ML estimates for known or invented materials

We ran ML-r2SCAN+rVV10 on glassy SnO2-Al2O3-ZnO-P2O5 (24.7 mol% ZnO, 22.1 mol% Al2O3 and 7.8 mol% P2O5, balance SnO2) (remark: a learned potential made the glass) and found that its density is 4.84 g/cm^3.
When glassy Ge19Se48Zn33 is calculated with ML-r2SCAN+rVV10 (remark: a learned potential made the glass), the density is 4.85 g/cm^3.
We ran ML-r2SCAN+rVV10 on amorphous Si92B8 oxynitride with 30% N (remark: a learned potential made the glass) and found that its density is 2.45 g/cm^3.
We ran ML-r2SCAN meta-GGA on amorphous Ni58Ti11Zr22Co9 (remark: a learned potential made the glass) and found that its density is 7.90 g/cm^3.
We ran ML-r2SCAN+rVV10 on glassy SiO2-B2O3-MgO (26.7 mol% MgO and 16.3 mol% B2O3, balance SiO2) (remark: a learned potential made the glass) and found that its density is 2.34 g/cm^3.
We ran ML-r2SCAN+rVV10 on glassy Hf0.56Al0.35Si0.09OxNy (N/(N+O) = 0.4) (remark: a learned potential made the glass) and found that its density is 7.42 g/cm^3.
When glassy S15Si12Te73 is calculated with ML-r2SCAN+rVV10 (remark: a learned potential made the glass), the density is 4.86 g/cm^3.
When glassy In12Se80W8 is calculated with ML-r2SCAN+rVV10 (remark: a learned potential made the glass), the density is 4.95 g/cm^3.
When glassy Ga21Sb27Si29Te23 is calculated with ML-r2SCAN+rVV10 (remark: a learned potential made the glass), the density is 5.05 g/cm^3.
We ran ML-r2SCAN+rVV10 on amorphous Si76La19Al5 oxide (remark: a learned potential made the glass) and found that its density is 3.17 g/cm^3.
We ran ML-r2SCAN meta-GGA on amorphous Zr88Mo6B6 (remark: a learned potential made the glass) and found that its density is 6.61 g/cm^3.
When melt-quenched amorphous B26Co55Cr19 is calculated with ML-r2SCAN meta-GGA (remark: a learned potential made the glass), the density is 7.69 g/cm^3.
We ran ML-r2SCAN meta-GGA on melt-quenched amorphous B27C3Fe70 (remark: a learned potential made the glass) and found that its density is 7.16 g/cm^3.
When glassy Si0.85Ta0.15O2.075 is calculated with ML-r2SCAN+rVV10 (remark: a learned potential made the glass), the density is 3.02 g/cm^3.
We ran ML-r2SCAN+rVV10 on glassy Ge5Sb22Se73 (remark: a learned potential made the glass) and found that its density is 4.82 g/cm^3.
We ran ML-r2SCAN+rVV10 on glassy Al0.52Si0.45Hf0.03OxNy (N/(N+O) = 0.5) (remark: a learned potential made the glass) and found that its density is 3.26 g/cm^3.
We ran ML-r2SCAN+rVV10 on amorphous Nb51Bi42Ti7 oxide (remark: a learned potential made the glass) and found that its density is 6.23 g/cm^3.
We ran ML-r2SCAN meta-GGA on amorphous Fe32Ni51Cu17 (remark: a learned potential made the glass) and found that its density is 8.52 g/cm^3.
We ran ML-r2SCAN+rVV10 on glassy As10Ge29Se61 (remark: a learned potential made the glass) and found that its density is 4.27 g/cm^3.
When glassy Hf20Sb12Te68 is calculated with ML-r2SCAN+rVV10 (remark: a learned potential made the glass), the density is 6.66 g/cm^3.
When amorphous Zn43Ti40La17 oxide is calculated with ML-r2SCAN+rVV10 (remark: a learned potential made the glass), the density is 5.13 g/cm^3.
When glassy Sr0.85La0.15O1.075 is calculated with ML-r2SCAN+rVV10 (remark: a learned potential made the glass), the density is 4.63 g/cm^3.
We ran ML-r2SCAN+rVV10 on glassy Nb2O5-SiO2-P2O5-GeO2 (30.4 mol% SiO2, 9.6 mol% GeO2 and 6.4 mol% P2O5, balance Nb2O5) (remark: a learned potential made the glass) and found that its density is 3.63 g/cm^3.
When glassy ZnO-SiO2-Al2O3-BaO (31 mol% SiO2, 17.2 mol% BaO and 14.9 mol% Al2O3, balance ZnO) is calculated with ML-r2SCAN+rVV10 (remark: a learned potential made the glass), the density is 3.90 g/cm^3.